| Compound | Symmetry | Method | E [GPa] |
|---|---|---|---|
| monoclinic MgBe2F6 | C2/c | ML-r²SCAN | 60 |
| rhombohedral FrLuSe2 | R-3m | ML-r2SCAN+rVV10 | 64 |